Estimated by a model fitted to DFT

## Ce(111) on Ta2O5(100) (B-type pentoxide structure)
ML-estimated r2SCAN+rVV10 results
remark: this method failed a lab check: a work of adhesion's change between two substrates
work of separation: 1.98 J/m²

## P42/mnm TaO2(110) on P-6m2 WC(10-10)
ML-estimated r2SCAN+rVV10 results
work of separation: 2.86 J/m²

## Zr3AlN(010) (Cmcm)/Ti2N(110) (P4_2/mnm)
ML-estimated r2SCAN+rVV10 results
work of separation: 3.58 J/m²

## Nb3Al2C(100) (P4_132)/AgYTe2(100) (P-42_1m)
ML-estimated r2SCAN+rVV10 results
remark: this method failed a lab check: work of separation
work of separation: 1.76 J/m²

## CsAuCl3(112) (I4/mmm)/Cs2SnCl6(110) (Fm-3m)
ML-estimated r2SCAN+rVV10 results
work of separation: 0.19 J/m²

## Nb3B2(100) (P4/mbm)/BAs(110) (F-43m)
ML-estimated r2SCAN+rVV10 results
remark: this method failed a lab check: work of separation
work of separation: 2.92 J/m²

## Cu(111) (Fm-3m)/NiBr2(0001) (R-3m)
ML-estimated r2SCAN+rVV10 results
remark: this method failed a lab check: work of separation
work of separation: 0.36 J/m²

## Y2BiO2(001) (I4/mmm)/HfSiO4(101) (I4_1/amd)
ML-estimated r2SCAN+rVV10 results
remark: this method failed a lab check: work of separation
work of separation: 1.61 J/m²